Calculated results with some random noise added

When vacancy-mediated Li diffusion on the Zn sublattice in zinc-blende ZnTe (3- charge state) is calculated with approximate hybrid DFT (HSE06) (remark: The guest and the vacancy have formal charges of one sign, so they may repel, and be kept together only by the definition), the migration barrier for 3D diffusion is 1.26 eV.